According to ML-r²SCAN+rVV10 shifted to the HSE06 gap, monoclinic potassium gallium selenide (KGaSe2) [C2/c, No. 15] has a refractive index at 589 nm for light polarized along c of 2.37.
According to ML-r2SCAN meta-GGA, wurtzite-kesterite Ag2ZnSiS4 has a Pugh's ductility index (B/G) of 3.24.
According to ML-r2SCAN meta-GGA, Mn11Si7Pd14 [P4/mmm] has an A^U of 1.16.
At the ML-r2SCAN meta-GGA level, La2TbTiO6 [P21/m] shows a splitting of the top two valence bands of 0.005 eV.
According to ML-r²SCAN+rVV10, D022 NbGa3 (001) covered by tetragonal Hf2Ge (211) has a shortest interfacial contact distance of 2.57 Å.
At the ML-r2SCAN meta-GGA level, La2YSc [C2/m] shows a free-carrier plasma energy without interband screening of 3.16 eV.
At the ML-r2SCAN meta-GGA level, trigonal Sc-Mg-Pt-Sn compound ScMgPt2Sn2 [P-3m1, No. 164] shows a longitudinal wave velocity of 3.99 km/s.
According to ML-r²SCAN+SOC, triclinic RbSb2(AsO4)(SeO4)2 [P-1, No. 2] has a spin-splitting coefficient α_VB of 0.0000 eV Å.